Estimates for ideal, clean interfaces

ML-predicted r2SCAN+rVV10 predicts that Fm-3m Pd(111) on Pbcn Rh2O3(001) (remark: this method failed a lab check: work of separation) has a work per unit area to separate the interface into two free surfaces of 2.4 J/m^2.
ML-predicted r2SCAN+rVV10 predicts that P42/mnm MoO2(101) on Cmce Ga(001) has a work per unit area to separate the interface into two free surfaces of 1.3 J/m^2.
ML-predicted r2SCAN+rVV10 gives P4/nmm ThOS(001) on Fm-3m NaF(100) a work per unit area to separate the interface into two free surfaces of 0.3 J/m^2.
ML-predicted r2SCAN+rVV10 gives Pm-3m NbIr3(100) deposited on P63/mmc NiSb(10-10) a work per unit area to separate the interface into two free surfaces of 3.1 J/m^2.
ML-predicted r2SCAN+rVV10 predicts that Pa-3 PdAs2(100) deposited on Fm-3m Pd(110) has a work per unit area to separate the interface into two free surfaces of 3 J/m^2.
ML-predicted r2SCAN+rVV10 gives the CoAl(110)/ZrO2-terminated cubic perovskite-type BaZrO3(001) interface (remark: this method failed a lab check: a work of adhesion's change between two substrates) a reversible work per unit area to separate the interface into two free surfaces of 1.3 J/m^2.
ML-predicted r2SCAN+rVV10 gives I41/amd Sn(100) on P4/mbm Mo3B2(110) a work per unit area to separate the interface into two free surfaces of 3.3 J/m^2.
ML-predicted r2SCAN+rVV10 predicts that Cmcm ScGe2(021) deposited on Fm-3m Rh(100) has a work per unit area to separate the interface into two free surfaces of 4.4 J/m^2.
ML-predicted r2SCAN+rVV10 predicts that Fm-3m NdSb(100) deposited on P4/mmm TiAlN2(001) [rock salt (100)] has a work per unit area to separate the interface into two free surfaces of 1.3 J/m^2.
ML-predicted r2SCAN+rVV10 gives Im-3m Na(100) deposited on Pm-3m LuPd(110) a work per unit area to separate the interface into two free surfaces of 0.9 J/m^2.
ML-predicted r2SCAN+rVV10 predicts that the Ir(111)/spinel-type MgAl2O4(001) interface (remark: this method failed a lab check: a work of adhesion's change between two substrates) has a reversible work per unit area to separate the interface into two free surfaces of 0.9 J/m^2.
ML-predicted r2SCAN+rVV10 predicts that Fd-3m NdMg2(110) deposited on Fm-3m RbBr(110) (remark: this method failed a lab check: work of separation) has a work per unit area to separate the interface into two free surfaces of 0.5 J/m^2.